Estimated by a model fitted to DFT

formula; space group; system; theory; result
monoclinic HfO2; -; substitutional Sn on the Hf site with an interstitial H atom as its nearest neighbour; ML-estimated HSE06; binding energy (positive if they attract) (Sn_Hf(0) + H_i(-1) → Sn_Hf–H_i(-1)) 0.41 eV
4H-SiC; P63mc; As-on-Si substitution in the first coordination shell of a single Ga atom replacing C; ML-HSE06; stabilization energy of the pair in As_Si(+1) + Ga_C(+1) → As_Si–Ga_C(+2) 0.16 eV